YSe in contact with BP(001)
functional: ML-r²SCAN
energy per unit interface area: 0.47 J m-2

Ta5Si3 on CdSe(10-10)
functional: ML-r²SCAN
energy per unit interface area: 1.21 J m-2

AuSn on Si(111), with segregated Mg
functional: ML-r²SCAN
energy per unit interface area: 0.47 J m-2

Cu2As on diamond(001)
functional: ML-r²SCAN
energy per unit interface area: 3.93 J m-2

Ti5Sn3 on α-Ga2O3(0001)
functional: ML-r²SCAN
energy per unit interface area: -3.29 J m-2

Lu5Si3 on Si(001), with segregated Au
functional: ML-r²SCAN
energy per unit interface area: 0.60 J m-2

Ir in contact with InP(110)
functional: ML-r²SCAN
energy per unit interface area: 0.66 J m-2

TiAl2 in contact with 4H-SiC(0001)
functional: ML-r²SCAN
energy per unit interface area: 1.57 J m-2